A machine-learned model estimated all of the following values to approximate the stated functional; they are not calculations or measurements. Some random noise has been added.

If you need the interfacial segregation energy (energy at the preferred interface site, taking the semiconductor interior as zero) for one Nb atom in an interstitial position located at the Si(001)/Zr2Ag (relaxed from COD 1509570) boundary (remark: an idealized interface), ML-predicted r2SCAN gives about -2.4 eV.
Note on an interface between Ni3Si and Ge(110) containing C on the Ge sublattice (remark: an idealized interface): dopant segregation energy (positive if the dopant prefers the semiconductor interior to every interface site) with ML-predicted r2SCAN is -0.7 eV.
In this work, the interfacial segregation energy (energy at the preferred interface site, taking the semiconductor interior as zero) for the PdSn3/Si(001) heterointerface hosting the Ga-on-Si substitution (remark: an idealized interface) at the ML-predicted r2SCAN level is -1.1 eV.
For the segregation energy (negative when the best interface site is more stable than a site inside the semiconductor) for the Te-on-Si substitution sitting between the Na film and the Si(001) surface (remark: an idealized interface), the ML-predicted r2SCAN value is -3.2 eV.
Based on ML-predicted r2SCAN, the segregation energy (best interface site versus semiconductor bulk, negative values favour pile-up) for an extra H atom between lattice sites at the boundary between Si(111) and a film of NbNi3 (remark: an idealized interface) is estimated at about -0.6 eV.
With ML-predicted r2SCAN, the segregation energy (best interface site versus semiconductor bulk, negative values favour pile-up) for the Mn_i defect at the Si(001) face beneath a layer of Ta (remark: an idealized interface) is -2.14 eV.
The table lists the ML-predicted r2SCAN best-site segregation energy (interface minus semiconductor interior) for an interstitial Pd atom at the Si(110) face beneath a layer of Zr5Ge3 (remark: an idealized interface) as -2.3 eV.
With ML-predicted r2SCAN, the interfacial segregation energy for an extra Cu atom between lattice sites at the junction of a-Ta0.8Zr0.2O2.4 and SiGe3(001) (remark: an idealized interface; a learned potential made the glass) is about -0.8 eV.
Applied to the Au2Ga/Si(110) interface with the Ag interstitial (remark: an idealized interface), ML-predicted r2SCAN gives the segregation energy as -2.2 eV.
The ML-predicted r2SCAN data give the solute segregation energy (energy with the dopant at its preferred interface site less that with it in the semiconductor) for one vanadium atom in an interstitial position at the interface of SiGe(110) with an overlayer of Pd2Si (remark: an idealized interface) as about -1.52 eV.
Turning to Bi occupying one Ge site placed at the Ti3Au-on-Ge(110) interface (remark: an idealized interface), the ML-predicted r2SCAN best-site segregation energy amounts to -1.3 eV.
The predicted segregation energy (energy change on moving the dopant from inside the semiconductor to its most stable interface site) for an extra Cu atom between lattice sites at the interface between Ta2Si and Si(001) (remark: an idealized interface), using ML-predicted r2SCAN, is about -1.5 eV.
If you need the interface segregation energy for the a-Al2Ti2O7/Si(001) heterointerface hosting the Cl interstitial (remark: an idealized interface; a learned potential made the glass), ML-predicted r2SCAN gives -4.6 eV.
System: the Pt_i defect at the interface that Si(110) forms with Sr (remark: an idealized interface); functional: ML-predicted r2SCAN; interfacial segregation energy (energy at the preferred interface site, taking the semiconductor interior as zero): -2.98 eV.
